* monoclinic MgSnGeO₅ [C2/c, monoclinic], calculated at 300 K: ML-r2SCAN heat-capacity-weighted anharmonic linewidth-to-frequency ratio in percent 2.50
* orthorhombic Mo₅Cr₃ [Cmmm, orthorhombic]: ML-r2SCAN elastic modulus c11 433 GPa
* rhombohedral La₂Pd₁₂Sb₇ [R3̄, rhombohedral]: ML-r2SCAN product of resistivity and electron mean free path along the most favourable axis 21.0 ×10⁻¹⁶ Ω m²
* monoclinic Li₇AlNb₂O₁₀ [P2/c, monoclinic]: ML-r2SCAN with spin–orbit coupling spin-splitting energy ΔE (VB) 0.00 meV
* tetragonal ordered MgTe₀.₂S₀.₈ [I4/mmm, tetragonal]: ML-r2SCAN Debye temperature from the first moment of the phonon density of states 387 K
* Rb6Mg5Sn3IBr21 [P21/c]: ML-r2SCAN r2SCAN band gap without spin-orbit coupling 2.97 eV
* Mg8FeIr2 [Pmm2]: ML-r2SCAN reflectivity (650 nm) 60.4 %
* monoclinic Y₁₀Si₂SnSe₁₀ [C2/m, monoclinic]: ML-r2SCAN smallest principal Drude plasma energy ħω_p 2.44 eV